Estimated by a model fitted to DFT

Crystal & Symmetry & System & Functional & Result \\
\hline
monoclinic HfO2 & - & substitutional boron on the hafnium sublattice paired with a hydrogen atom at an interstitial site & surrogate HSE06 & neutral binding energy 5.82 eV \\
alpha-quartz SiO2 & P3221 & 1NN complex of the Ga_O substitutional defect with the Li_Si substitutional defect & surrogate HSE06 & binding energy (positive if they attract) (Ga_O(0) + Li_Si(-2) → Ga_O–Li_Si(-2)) 4.32 eV \\